Neural-network predictions for materials that may not exist (not simulated directly)

When an amorphous SiO2–HfO2 dielectric stack incorporating a layer of Y–Pr–O with cation fractions of 75% Y and 25% Pr is calculated with ML-r2SCAN (remark: a learned potential made the glass; this method failed a lab check; the HfO2 is largely crystalline), the shift in threshold voltage is -0.457 V. We ran ML-r2SCAN on amorphous SiO2/HfO2 with an oxide layer of 75% Rb and 25% Na (remark: a learned potential made the glass; this method failed a lab check; the HfO2 is largely crystalline) and found that its shift in threshold voltage is -2.124 V.